Estimated by a model fitted to DFT

- P42/mnm RuO2(101) on P-3m1 CaMg2As2(10-11): surrogate r²SCAN+rVV10 (remark: this method failed a lab check: work of separation) work of separation 1.23 J/m²
- ZrSi₂(001) (C49 type) with a Pt(111) overlayer: surrogate r²SCAN+rVV10 (remark: this method has passed no lab check, and failed one on pairs that react) work of separation 4.59 J/m²
- I4/mcm W2B(001) on Fm-3m Co2FeAl(100): surrogate r²SCAN+rVV10 work of separation 6.09 J/m²
- cubic TiRu(111) on hexagonal Pm(0001): surrogate r²SCAN+rVV10 work of separation 3.57 J/m²
- Fd-3m LaNi2(111) on P63/mmc Tl(0001): surrogate r²SCAN+rVV10 work of separation 1.66 J/m²
- MoSi₂(001) (molybdenum disilicide type) with a Ca(111) overlayer: surrogate r²SCAN+rVV10 (remark: this method has passed no lab check, and failed one on pairs that react) work of separation 2.69 J/m²
- Pm-3m LaB6(111) on Cmcm CaTi2O4(010): surrogate r²SCAN+rVV10 work of separation 1.67 J/m²
- rhombohedral KYS₂(0001) on tetragonal CdZnTe₂(100) [zincblende (110)]: surrogate r²SCAN+rVV10 work of separation 0.22 J/m²
- tetragonal CoPt(100) on cubic KMgF₃(100): surrogate r²SCAN+rVV10 (remark: this method failed a lab check: work of separation) work of separation 0.87 J/m²
- bcc Mo(110) on rhombohedral YOF(01-12): surrogate r²SCAN+rVV10 (remark: this method failed a lab check: work of separation) work of separation 1.27 J/m²
- I41/amd ThCl4(100) on Fm-3m NaCl(110): surrogate r²SCAN+rVV10 work of separation 0.14 J/m²
- 1T'-MoTe₂(001) on hexagonal Tm(10-11): surrogate r²SCAN+rVV10 work of separation 2.25 J/m²
- Ti-ended Ti₂GaC(0001) (211 MAX type) with an Au(111) overlayer: surrogate r²SCAN+rVV10 (remark: this method has passed no lab check, and failed one on pairs that react) work of separation 4.23 J/m²
- cubic TaN(100) on pyrite-type PdAs₂(100): surrogate r²SCAN+rVV10 work of separation 2.35 J/m²
- Pm-3m ScPt3(110) on Pm-3m YMg(110): surrogate r²SCAN+rVV10 work of separation 4.85 J/m²
- half-Heusler YNiSb(110) on rhombohedral RbSmO₂(10-14): surrogate r²SCAN+rVV10 work of separation 0.98 J/m²